# Surrogate-model predictions for possibly hypothetical materials

1. trigonal BaMg4Mn2TeO11 [P312, #149]: ML-r2SCAN+U (remark: without LO-TO splitting) highest zone-center phonon frequency 708 cm-1
2. triclinic Li2InAlPoS3 [P1, #1]: ML-r²SCAN (remark: without LO-TO splitting) highest zone-center phonon frequency 442 cm-1
3. Y17Bi6InO36 [P1]: ML-r²SCAN (remark: without LO-TO splitting) highest zone-center phonon frequency 633 cm-1
4. trigonal InGa2Ge3 [P3m1, #156]: ML-r²SCAN (remark: without LO-TO splitting) highest zone-center phonon frequency 250 cm-1
5. tetragonal Rb2Sn4SO8 [I4/m, #87]: ML-HSEsol (remark: without LO-TO splitting) highest zone-center phonon frequency 795 cm-1
6. tetragonal AgIn4BiSe8 [P-42m, #111]: ML-r2SCAN+rVV10 (remark: without LO-TO splitting) highest zone-center phonon frequency 220 cm-1
7. NaBaUN3 [C2/c]: ML-r²SCAN (remark: without LO-TO splitting) highest zone-center phonon frequency 706 cm-1
8. triclinic Mg4Bi4Te3S7 [P-1, #2]: ML-r2SCAN+rVV10 (remark: without LO-TO splitting) highest zone-center phonon frequency 329 cm-1
9. monoclinic Ba2Sc2O5 [C2/c, #15]: ML-r²SCAN (remark: without LO-TO splitting) highest zone-center phonon frequency 718 cm-1
10. orthorhombic KInSe2 [Pbca, #61]: ML-r²SCAN (remark: without LO-TO splitting) highest zone-center phonon frequency 238 cm-1
11. orthorhombic Ge3Ir4Pd2 [Pnma, #62]: ML-r²SCAN (remark: without LO-TO splitting) highest zone-center phonon frequency 280 cm-1
12. Ba12V4O19 [P4/m]: ML-r²SCAN (remark: without LO-TO splitting) highest zone-center phonon frequency 738 cm-1
13. K2ScF5·H2O [Cmcm]: ML-r²SCAN (remark: without LO-TO splitting) highest zone-center phonon frequency 3641 cm-1
14. triclinic Rb2Ni2SbAsS8 [P1, #1]: ML-r2SCAN+rVV10 (remark: without LO-TO splitting) highest zone-center phonon frequency 451 cm-1
15. monoclinic V3GaCu3Ni8Au3 [Cm, #8]: ML-r²SCAN (remark: without LO-TO splitting) highest zone-center phonon frequency 295 cm-1
16. Ba4TiCu4O11 [P21/c]: ML-r2SCAN+U+rVV10 (remark: without LO-TO splitting) highest zone-center phonon frequency 715 cm-1
17. orthorhombic GdHfTaO6 [P2_12_12_1, #19]: ML-HSE06 (remark: without LO-TO splitting) highest zone-center phonon frequency 842 cm-1
18. tetragonal Ti6In3Pd14S19 [I4mm, #107]: ML-r²SCAN (remark: without LO-TO splitting) highest zone-center phonon frequency 433 cm-1
19. rhombohedral CdIn4P4Se [R3m, #160]: ML-r2SCAN+rVV10 (remark: without LO-TO splitting) highest zone-center phonon frequency 332 cm-1
20. tetragonal NbO(PO4): ML-r²SCAN (remark: without LO-TO splitting) highest zone-center phonon frequency 1146 cm-1
21. orthorhombic BaIrIn4 [Pmma, #51]: ML-r²SCAN (remark: without LO-TO splitting) highest zone-center phonon frequency 206 cm-1
22. orthorhombic PaGaCoF9 [Cmmm, #65]: ML-r2SCAN+U (remark: without LO-TO splitting) highest zone-center phonon frequency 631 cm-1
23. monoclinic Na2ZnMnF6 [P2_1/c, #14]: ML-r2SCAN+U (remark: without LO-TO splitting) highest zone-center phonon frequency 489 cm-1
24. Fe3AsO6 [Cm]: ML-r²SCAN (remark: without LO-TO splitting) highest zone-center phonon frequency 785 cm-1